Neural-network predictions for possibly hypothetical materials (not first-principles results).

Calculations on Hf3Rh5 deposited on F-terminated diamond(110) with ML-r2SCAN with HSE06 band edges (remark: this method failed a lab check) yield an electron injection barrier of 0.70 eV.

With ML-r2SCAN with HSE06 band edges, we obtain for CoIn2 on InAlP2(001) (remark: this method failed a lab check) an electron injection barrier of 1.18 eV.

With ML-r2SCAN with HSE06 band edges, we obtain for IrGe on O-terminated diamond(001) (remark: this method failed a lab check) an electron injection barrier of 3.20 eV.

Calculations on Mo5Si3 deposited on GaSb(110) with ML-r2SCAN with HSE06 band edges (remark: this method failed a lab check) yield an electron injection barrier of 0.31 eV.

With ML-r2SCAN with HSE06 band edges, we obtain for ScNi2Ga deposited on c-BN(001) (remark: this method failed a lab check) an electron injection barrier of 3.07 eV.

Calculations on MnSi on AlN(0001) with ML-r2SCAN with HSE06 band edges (remark: this method failed a lab check) yield an electron injection barrier of 2.29 eV.

Calculations on SrVO3 deposited on InP(100) with ML-r2SCAN with HSE06 band edges (remark: this method failed a lab check) yield an electron injection barrier of 0.28 eV.

Calculations on YRh5 deposited on ZnS(001) with ML-r2SCAN with HSE06 band edges (remark: this method failed a lab check) yield an electron injection barrier of 1.03 eV.

Calculations on TaMoN deposited on GaN(000-1) with ML-r2SCAN with HSE06 band edges (remark: this method failed a lab check) yield an electron injection barrier of 0.97 eV.

Calculations on PtGe2 deposited on AlN(000-1) with ML-r2SCAN with HSE06 band edges (remark: this method failed a lab check) yield an electron injection barrier of 2.84 eV.

Calculations on Hf2Ga deposited on AlN(000-1) with ML-r2SCAN with HSE06 band edges (remark: this method failed a lab check) yield an electron injection barrier of 1.71 eV.

With ML-r2SCAN with HSE06 band edges, we obtain for V2B3 deposited on Ga2AsP(110) (remark: this method failed a lab check) an electron injection barrier of 0.93 eV.

With ML-r2SCAN with HSE06 band edges, we obtain for CrB deposited on Si(100), with Mo segregated at the interface (remark: this method failed a lab check) an electron injection barrier of 0.58 eV.

Calculations on Ir2Si deposited on CdTe(001) with ML-r2SCAN with HSE06 band edges (remark: this method failed a lab check) yield an electron injection barrier of 0.53 eV.

With ML-r2SCAN with HSE06 band edges, we obtain for Ni2B deposited on InGaAs2(001) (remark: this method failed a lab check) an electron injection barrier of 0.03 eV.

With ML-r2SCAN with HSE06 band edges, we obtain for VRh3 on ZnO(10-10) (remark: this method failed a lab check) an electron injection barrier of -0.07 eV.

Calculations on Lu3Si5 deposited on Ga2AsP(001) with ML-r2SCAN with HSE06 band edges (remark: this method failed a lab check) yield an electron injection barrier of 0.76 eV.

Calculations on ZrGa2 deposited on ZnO(000-1) with ML-r2SCAN with HSE06 band edges (remark: this method failed a lab check) yield an electron injection barrier of 0.14 eV.

With ML-r2SCAN with HSE06 band edges, we obtain for ZrPd3 deposited on Si(111) (remark: this method failed a lab check) an electron injection barrier of 0.58 eV.

With ML-r2SCAN with HSE06 band edges, we obtain for Cr3Ga deposited on InAlAs2(001) (remark: this method failed a lab check) an electron injection barrier of 0.54 eV.

Calculations on PtCoO2 deposited on 4H-SiC(000-1) with ML-r2SCAN with HSE06 band edges (remark: this method failed a lab check) yield an electron injection barrier of 1.78 eV.

With ML-r2SCAN with HSE06 band edges, we obtain for VZn3 deposited on Ga2AsSb(001) (remark: this method failed a lab check) an electron injection barrier of 0.20 eV.

With ML-r2SCAN with HSE06 band edges, we obtain for Ag3Sb deposited on InP(100) (remark: this method failed a lab check) an electron injection barrier of 0.47 eV.

Calculations on ErSi deposited on O-terminated diamond(111) with ML-r2SCAN with HSE06 band edges (remark: this method failed a lab check; 4f levels left out) yield an electron injection barrier of 3.30 eV.

With ML-r2SCAN with HSE06 band edges, we obtain for CuTe deposited on AlN(10-10) (remark: this method failed a lab check) an electron injection barrier of 3.04 eV.

Calculations on LaCu2 deposited on Ge(110) with ML-r2SCAN with HSE06 band edges (remark: this method failed a lab check) yield an electron injection barrier of 0.57 eV.

Calculations on Ti3AlC2 on CdS(10-10) with ML-r2SCAN with HSE06 band edges (remark: this method failed a lab check) yield an electron injection barrier of 0.08 eV.

Calculations on Ru2B3 deposited on β-Ga2O3(001) with ML-r2SCAN with HSE06 band edges (remark: this method failed a lab check) yield an electron injection barrier of 0.42 eV.

Calculations on Ca5Au2 on AlN(10-10) with ML-r2SCAN with HSE06 band edges (remark: this method failed a lab check) yield an electron injection barrier of 2.60 eV.

Calculations on CaSi deposited on ZnO(000-1) with ML-r2SCAN with HSE06 band edges (remark: this method failed a lab check) yield an electron injection barrier of -0.05 eV.

With ML-r2SCAN with HSE06 band edges, we obtain for ZrGa on AlP(001) (remark: this method failed a lab check) an electron injection barrier of 0.47 eV.

Calculations on ScB12 on 6H-SiC(000-1) with ML-r2SCAN with HSE06 band edges (remark: this method failed a lab check) yield an electron injection barrier of 1.68 eV.